These calculated values have been blurred a little, so none is exact

## monoclinic HfO2, Al_Hf-V_O pair
approximate HSE06 results
binding energy (Fermi level at mid-gap): 1.11 eV

## theta-Al2O3 [C2/m], N on O's site next to interstitial H
approximate HSE06 results
binding energy (positive if they attract) (N_O(-1) + H_i(+1) → N_O–H_i(0)): 2.03 eV

## silicon, Ga at a Si site paired with In substituting for Si
approximate HSE06 results
fixed-charge binding energy (q = -2): -0.64 eV

## 4H-SiC, complex of arsenic in place of one silicon atom and boron at a silicon site
approximate HSE06 results
fixed-charge binding energy (q = 0): 0.62 eV

## hexagonal GaN, Ge on Ga's site next to Sn on Ga's site
approximate HSE06 results
pair binding energy for a Fermi level at mid-gap: -0.16 eV

## HfZrO4 [Pc], nearest-neighbor pair of substitutional N on the O sublattice and La substituting for Zr, an ordered alloy
approximate HSE06 results
binding energy (positive if they attract) (between neutral defects): 1.76 eV

## wurtzite AlN, nearest-neighbour pair of O at a site normally held by N and a single Li atom replacing Al
approximate HSE06 results
binding energy with the Fermi level at the valence band's top: 0.44 eV